These calculated values have been blurred a little, so none is exact

According to approximate HSE06, gallium in place of one zirconium atom in monoclinic ZrO2 (remark: the host may rearrange around Ga_Zr(+1)) has a transition level below conduction band (+1/0) of 4.86 eV.

According to approximate HSE06, the B_Si-V_C pair in 4H-SiC has a E_C − ε(0/-1) of 0.15 eV.

At the approximate HSE06 level, the nearest-neighbour pair of N substituting for As and substitutional B on the Ga site in zinc-blende GaAs (remark: B_Ga–N_As(-2) has rearranged away from the named sites) shows a transition level below conduction band (0/-2) of 0.94 eV.

At the approximate HSE06 level, a single Si atom replacing Al in the first coordination shell of the Si-on-Al substitution in B3 AlAs shows an energy of the +2/0 transition below the conduction band bottom of 0.49 eV.